Estimated by a model fitted to DFT

According to surrogate r2SCAN+rVV10, the WC (11-20)/NbRh3 (100) interface has a work of separation of 4.84 J/m².